Approximate values from a learned model for possibly hypothetical materials (not first-principles results)

When O on F's site in SrCuSF [P4/nmm] (in the growth that favours it most) is calculated with ML-r2SCAN with HSE06 band edges (remark: further charges may be stable), the formation energy for E_F in the middle of the band gap is -0.11 eV.
When the cubic SrF₂ (111)/tetragonal ScVO₄ (100) interface is calculated with ML-r2SCAN+rVV10 with HSE06 band edges, the VBO (SrF₂ relative to ScVO₄) is -1.63 eV.
When monoclinic Hf₂Ca₅Pt₅ (311) [C2/m] is calculated with ML-RPBE, the DFT (RPBE) adsorption energy for H* is -0.58 eV.
When a (201̄)-oriented surface of monoclinic Ag₂Se (disilver selenide) [C2/m] is calculated with ML-r2SCAN+rVV10, the surface energy is 0.43 J m-2.
We ran ML-r2SCAN with HSE06's shift on non-crystalline Ti₁₄.₇Hf₁₀.₇Si₈O₆₆.₇ (remark: a learned potential made the glass; this method failed a lab check) and found that its estimated optical gap E_opt from Tauc extrapolation is 4.31 eV.
When Al(S) in tetragonal Ca₃MgS₄ [P4/mmm] is calculated with ML-DD-RSH-CAM (remark: further charges may be stable), the (+/0) CTL above the VBM is 2.50 eV.
When monolayer SnS on Ta2Se is calculated with ML-r2SCAN+rVV10 with HSE06 band edges (remark: this method failed a lab check), the n-type barrier height is 0.86 eV.
When orthorhombic Ti₃NiSi₂In₂Al [Amm2] is calculated with ML-r²SCAN, the shear modulus is 65 GPa.
We ran ML-r2SCAN with HSE06's shift on amorphous As20Ge21Se51Te8 (remark: a learned potential made the glass; this method failed a lab check) and found that its estimated optical gap E_opt from Tauc extrapolation is 1.35 eV.
When NaCl [Fm-3m] is calculated with ML-r2SCAN+rVV10 (remark: without LO-TO splitting), the highest-frequency Γ mode without LO–TO splitting is 171 cm⁻¹.
When orthorhombic CaAu₄Si₂ [Cmmm] is calculated with ML-r2SCAN, from the Fermi surface, the average plasma frequency is 6.10 eV.
We ran ML-r²SCAN on Mg2NiWO6 [P21] and found that its shear modulus is 82 GPa.